Surrogate-model predictions for real and hypothetical materials.

According to ML-r²SCAN+rVV10 with HSE06 band edges, I41/a SrMoO4(001) on I-42d CuBSe2(101) has a valence band offset (SrMoO4 relative to CuBSe2) of -3.7 eV.
At the ML-r²SCAN level, the gallium phosphide (001)–TaV2 interface shows an interface energy of -0.1 J/m2.
According to ML-r²SCAN+rVV10, amorphous W-doped ZrO2 (4 cation % W) (remark: a learned potential made the glass) has a mass density of 5.6 g/cm^3.
At the ML-r²SCAN level, LaNiPdIn (space group #216) shows a Drude plasma energy ħΩ_p of 4.7 eV.
According to ML-r²SCAN with hybrid band edges, a film of Al2Ba2O5 on germanium (remark: a learned potential made the glass; this method failed a lab check) has an electron tunneling barrier of 2.6 eV.
According to ML-r²SCAN+rVV10 with HSE06 band edges, I41/amd ScVO4(100) on F-43m BeTe(110) has a valence band offset (ScVO4 relative to BeTe) of -3.8 eV.
At the ML-r²SCAN level, amorphous Si81Y19 oxide (remark: a learned potential made the glass) shows an energy of formation per atom of -3.1 eV atom⁻¹.
At the ML-r²SCAN+rVV10 level, amorphous Te35Ag16Se49 (remark: a learned potential made the glass) shows a Young modulus of 24 GPa.
According to ML-r²SCAN, Mg3Ta15Si2N12 (space group #65) has a Drude plasma energy ħΩ_p of 3.0 eV.
At the ML-r²SCAN+rVV10 level, amorphous gallium-germanium-arsenic-selenium (22 at.% Ga, 32 at.% Ge, 13 at.% As and 33 at.% Se) (remark: a learned potential made the glass) shows a Young modulus of 49 GPa.
According to ML-HSE, a Mg_Cu center in stannite CuZn2InSe4 (remark: further charges may be stable) has an ε(0/+) − Ev of 1.4 eV.
According to ML-r²SCAN, Ag2HgGeTe4 (space group #82) has an estimated band-gap energy of 0.1 eV.
According to ML-r²SCAN, the diamond (110)–ScPt interface has an interface energy of 3.6 J/m2.
At the ML-r²SCAN+rVV10 with HSE06 band edges level, the cubic lead telluride (110)/neodymium tantalate (100) (P21/c) heterojunction (remark: 4f levels left out) shows a valence band offset (PbTe relative to NdTaO4) of 3.1 eV.
According to an ML model of a dielectric-dependent hybrid with spin–orbit coupling, the junction between Na0.5K0.5TaO3 and SrGe0.5Sn0.5O3 on NaTaO3(001) (remark: this method failed a lab check) has a valence band offset (K0.5Na0.5TaO3 relative to SrSn0.5Ge0.5O3) of 0.0 eV.
At the ML-r²SCAN level, a (100)-oriented Hf4NbC4 surface (space group #87) shows a surface formation energy of 2.4 J/m2.